* Fr4 S1 Se4 W1 (Pnma): ML-r²SCAN+rVV10 heat of formation -1.12 eV per atom